Predictions of a model fitted to DFT for possibly hypothetical materials:

YCu₅Ru₇ (P1) | ML-r2SCAN | plasma frequency: 2.8 eV
FeH (P6₃/mmc) | ML-r2SCAN | plasma frequency: 5.4 eV